Rough figures, taken from calculations and perturbed at random

At the approximate HSE06 level, interstitially diffusing In in the +1 charge state in rhombohedral LaAlO3 (remark: r2SCAN's barrier changed by -0.31 eV from the smaller supercell to the larger, so it may not be converged in the cell's size) shows a migration enthalpy (within the (0 0 1) plane) of 0.93 eV.
According to approximate HSE06, the interstitial Cu atom in the 0 charge state in BN (hexagonal, unpaired electrons: 1) has an energy barrier for diffusion (excluding formation) (within the (0 0 1) plane) of 0.13 eV.